Estimated by a model fitted to DFT

crystal, functional, remark, W_sep [J/m2]
hexagonal MoN(10-10)/tetragonal TiAlN2(001) [rock salt (100)] interface, ML-predicted r2SCAN+rVV10, -, 3.6
tetragonal VNi3(112)/orthorhombic Ag3Sn(001) interface, ML-predicted r2SCAN+rVV10, -, 2.8
hexagonal Pd2Ge(10-10)/trigonal CaMg2N2(10-11) interface, ML-predicted r2SCAN+rVV10, this method failed a lab check: work of separation, 1.7
hexagonal Pt2Ge(10-10)/cubic Ir(100) interface, ML-predicted r2SCAN+rVV10, -, 4.3